Machine-learning estimates, not calculations

| Compound | Functional | Remark | Work of separation [J m⁻²] |
|---|---|---|---|
| C-terminated WC(0001) covered by Mg(0001) | ML-estimated r2SCAN+rVV10 | this method has passed no lab check, and failed one on pairs that react | 4.39 |
| hexagonal CdSe(0001)A with an orthorhombic TiGe$_2$(001) overlayer | ML-estimated r2SCAN+rVV10 | this method failed a lab check: work of separation | 0.99 |
| tetragonal InGaSb$_2$(112) [zincblende (110)] with an A15 W(110) overlayer | ML-estimated r2SCAN+rVV10 | this method failed a lab check: work of separation | 2.65 |
| Pnma HfSi(001) on Pca21 ZrO2(110) | ML-estimated r2SCAN+rVV10 | this method failed a lab check: work of separation | 1.8 |
| Mg-terminated MgB$_2$(0001) covered by Pt$_3$Sn(111) | ML-estimated r2SCAN+rVV10 | this method has passed no lab check, and failed one on pairs that react | 3.44 |
| wurtzite-stannite Cu$_2$CdSiS$_4$(010) with an ε-GaSe(0001) overlayer | ML-estimated r2SCAN+rVV10 | - | 0.28 |
| P6/mmm NdGa2(0001) on C2/m TaSb2(10-1) | ML-estimated r2SCAN+rVV10 | - | 2.13 |
| monoclinic LuTaO$_4$(010) with a hexagonal Zr$_3$Al$_3$C$_5$(0001) overlayer | ML-estimated r2SCAN+rVV10 | this method failed a lab check: work of separation | 1.66 |
| hexagonal Si$_3$N$_4$(0001) with a hexagonal PbI$_2$(0001) [4H polytype] overlayer | ML-estimated r2SCAN+rVV10 | - | 0.5 |
| cubic SrO(100) with a tetragonal BaTe$_2$(101) overlayer | ML-estimated r2SCAN+rVV10 | - | 0.51 |
| I-4 Cu2ZnGeTe4(001) on Fm-3m KCl(100) | ML-estimated r2SCAN+rVV10 | - | 0.32 |
| rhombohedral GeSb$_2$Te$_4$(0001) with a tetragonal TiAl(101) overlayer | ML-estimated r2SCAN+rVV10 | this method failed a lab check: work of separation | 1.19 |